Properties predicted by machine learning for known or invented materials.

With ML-hybrid DFT (HSE06), we obtain for CsK16Tl3Ag4Bi8 (P2_1/c) an estimated minimum direct band gap with spin-orbit coupling of 0.83 eV.
With ML-GW (G₀W₀@r2SCAN), we obtain for Cu4ZrSe4 (I-42m) an estimated minimum direct band gap with spin-orbit coupling of 2.01 eV.
Calculations on Rb3MoO3F3 (R3) with ML-hybrid DFT (HSE06) yield an estimated minimum direct band gap with spin-orbit coupling of 5.51 eV.
Calculations on lead sesquioxide (P2_1/c) with ML-GW (G₀W₀@r2SCAN) yield an estimated minimum direct band gap with spin-orbit coupling of 2.34 eV.
With ML-r2SCAN+rVV10, we obtain for Cs2SrSnPb2Se6S2 (P-3) an estimated minimum direct band gap with spin-orbit coupling of 1.15 eV.
Calculations on Y2Zr2VFeO11 (Cmmm) with ML-r2SCAN+rVV10 yield an estimated minimum direct band gap with spin-orbit coupling of 1.62 eV.
Calculations on Fr2ZnSb2 (Cmcm) with ML-r2SCAN+rVV10 yield an estimated minimum direct band gap with spin-orbit coupling of 0.74 eV.
With ML-r2SCAN+rVV10, we obtain for Lu2GeWO6 (R3m) an estimated minimum direct band gap with spin-orbit coupling of 1.12 eV.
With ML-hybrid DFT (HSE06), we obtain for CsPb2Br5 (I4/mcm) an estimated minimum direct band gap with spin-orbit coupling of 3.39 eV.
Calculations on Bi3InO6 (P2_1/m) with ML-r2SCAN+rVV10 yield an estimated minimum direct band gap with spin-orbit coupling of 2.12 eV.
With ML-hybrid DFT (HSE06), we obtain for ScTaGe2O8 (P2_1) an estimated minimum direct band gap with spin-orbit coupling of 5.13 eV.
With ML-hybrid DFT (HSE06), we obtain for Mn2AlO5(OH) (Pmn21) an estimated minimum direct band gap with spin-orbit coupling of 2.82 eV.
With ML-hybrid DFT (HSE06), we obtain for RbAsBr4 (P-3m1) an estimated minimum direct band gap with spin-orbit coupling of 2.89 eV.
Calculations on Tl2Nb4O11 (P2_1/m) with ML-DFT (r2SCAN) yield an estimated minimum direct band gap with spin-orbit coupling of 2.64 eV.
Calculations on K2HfTe3O12 (R-3m) with ML-DFT (r2SCAN) yield an estimated minimum direct band gap with spin-orbit coupling of 2.77 eV.
Calculations on Ba4PtS3 (Cmcm) with ML-hybrid DFT (HSE06) yield an estimated minimum direct band gap with spin-orbit coupling of 1.79 eV.
Calculations on BaMg2Sb2 (P-3m1) with ML-hybrid DFT (HSE06) yield an estimated minimum direct band gap with spin-orbit coupling of 1.80 eV.
Calculations on Ba2Ce2TlPbBr11 (P4/mmm) with ML-hybrid DFT (HSE06) yield an estimated minimum direct band gap with spin-orbit coupling of 3.54 eV.
Calculations on Si2C2H3Cl5 (P-1) with ML-r2SCAN+rVV10 yield an estimated minimum direct band gap with spin-orbit coupling of 5.72 eV.
With ML-hybrid DFT (HSE06), we obtain for AgAs2P2S7 (R3) an estimated minimum direct band gap with spin-orbit coupling of 2.34 eV.
With ML-GW (G₀W₀@r2SCAN), we obtain for Sr4Th2Cu4Se5S5 (C2) an estimated minimum direct band gap with spin-orbit coupling of 2.04 eV.
Calculations on Bi2HgS4 (C2/m) with ML-hybrid DFT (HSE06) yield an estimated minimum direct band gap with spin-orbit coupling of 1.63 eV.
With ML-DFT (r2SCAN), we obtain for Ca4AgSbN6 (P21) an estimated minimum direct band gap with spin-orbit coupling of 1.32 eV.
With ML-hybrid DFT (HSE06), we obtain for Fr2TlScF6 (Fm-3m) an estimated minimum direct band gap with spin-orbit coupling of 6.14 eV.
Calculations on Sr2NAt (R-3m) with ML-r2SCAN+rVV10 yield an estimated minimum direct band gap with spin-orbit coupling of 1.79 eV.
Calculations on BaCaAg2P2 (P-3m1) with ML-GW (G₀W₀@r2SCAN) yield an estimated minimum direct band gap with spin-orbit coupling of 0.92 eV.
Calculations on potassium hexafluoroarsenate (P1) with ML-hybrid DFT (HSE06) yield an estimated minimum direct band gap with spin-orbit coupling of 8.06 eV.
With ML-hybrid DFT (HSE06), we obtain for Na4Se3Hg (P3m1) an estimated minimum direct band gap with spin-orbit coupling of 1.47 eV.
Calculations on Ho4V2O11 (P-1) with ML-DFT (r2SCAN) (remark: 4f levels left out) yield an estimated minimum direct band gap with spin-orbit coupling of 2.85 eV.
Calculations on KCaNbS4 (P2_1/m) with ML-hybrid DFT (HSE06) yield an estimated minimum direct band gap with spin-orbit coupling of 3.06 eV.
With ML-hybrid DFT (HSE06), we obtain for CuAgTeAs2S (Cm) an estimated minimum direct band gap with spin-orbit coupling of 0.75 eV.
With ML-hybrid DFT (HSE06), we obtain for NaPaSnS4 (Imma) an estimated minimum direct band gap with spin-orbit coupling of 1.65 eV.